# Learned estimates of DFT results for known or invented materials

ML-r2SCAN gives triclinic AlCaIO6 (P-1, no. 2) a vibrational free energy (200 K) of 72 meV/atom. ML-r2SCAN gives orthorhombic Ba5As3O12F (Pnma, no. 62) a vibrational free energy (200 K) of 40 meV/atom. ML-r2SCAN gives Na3Al5NiSe4S6 (Cm) a vibrational free energy (200 K) of 20 meV/atom. ML-r2SCAN gives Zr3Sn2C2 (R-3m) a vibrational free energy (200 K) of 31 meV/atom. ML-r2SCAN gives LiTiH2Se2 (R-3) a vibrational free energy (200 K) of 79 meV/atom. ML-r2SCAN+rVV10 gives orthorhombic Sb2O5Se (Aem2, no. 39) a vibrational free energy (200 K) of 43 meV/atom. ML-r2SCAN gives BaAlF5 (Pna21) a vibrational free energy (200 K) of 42 meV/atom. ML-r2SCAN gives cubic GaRhRuHf (F-43m, no. 216) a vibrational free energy (200 K) of 11 meV/atom. ML-r2SCAN predicts that GaTeSeS3 (P1) has a vibrational free energy (200 K) of 6 meV/atom. ML-r2SCAN predicts that Na2TlCl3 (P-3m1) has a vibrational free energy (200 K) of -14 meV/atom. ML-r2SCAN+U predicts that monoclinic MoHfO4 (C2/m, no. 12) has a vibrational free energy (200 K) of 58 meV/atom. ML-r2SCAN+rVV10 gives orthorhombic lanthanum bromide (Cmcm, no. 63) a vibrational free energy (200 K) of -16 meV/atom. ML-r2SCAN gives cubic potassium chloride (Fm-3m, no. 225) a vibrational free energy (200 K) of -10 meV/atom. ML-r2SCAN gives orthorhombic Au4Zn2Np6O21 (Pcca, no. 54) a vibrational free energy (200 K) of 40 meV/atom. ML-r2SCAN gives monoclinic tricalcium tungstate (C2/m, no. 12) a vibrational free energy (200 K) of 52 meV/atom. ML-r2SCAN gives tetragonal Sc3InN4 (I4/mmm, no. 139) a vibrational free energy (200 K) of 56 meV/atom. ML-r2SCAN predicts that Fr3CsLi8B4O12 (Pmmn) has a vibrational free energy (200 K) of 68 meV/atom. ML-r2SCAN+U gives orthorhombic VAlO3 (Cmcm, no. 63) a vibrational free energy (200 K) of 78 meV/atom. ML-r2SCAN+rVV10 gives triclinic C10H7O5W (P-1, no. 2) a vibrational free energy (200 K) of 179 meV/atom. ML-r2SCAN gives hexagonal GaSr2Ba2Si3 (P-62m, no. 189) a vibrational free energy (200 K) of -5 meV/atom. ML-r2SCAN predicts that triclinic Ni2Zn2O5 (P-1, no. 2) has a vibrational free energy (200 K) of 57 meV/atom. ML-r2SCAN predicts that Al9Ga2Fe2Os2Ru (P-3) has a vibrational free energy (200 K) of 28 meV/atom. ML-r2SCAN+rVV10 gives monoclinic arsenic monofluoride (P2_1/m, no. 11) a vibrational free energy (200 K) of 16 meV/atom. ML-r2SCAN gives rhombohedral Ir2Ba6ON6 (R-3, no. 148) a vibrational free energy (200 K) of 15 meV/atom.